Estimates, from a fitted model

ML-estimated band gap [eV]:
Eu0.04Bi1.96Te2Se: 0.30
LuS₃Sn: 1.5
CaHgGeS₂.₄Se₁.₆ (Ama2): 2.6
Al₁.₅In₀.₅CuSe₄: 1.7
K₂Pd₀.₉₅Te₀.₀₅C₂: 2.6
Zn₀.₆Hg₀.₄Se: 1.0
Se₄Tl₂Zn₃: 2.0
K3Be2Ag5As4: 1.0
CdS0.2Te0.8: 1.5
Al₃Cu₃Nd₃S₂₂Sb₆: 1.4
Ag2SbAlTe4: 0.80
Ba(GaTe2)2 (Fddd): 1.4
Br₂FeH₃O₈: 2.6
Al₂As₂Eu: 0.76
BeAlReO4: 2.1
Zn₀.₉₈Cd₀.₀₂Bi₄S₈: 1.1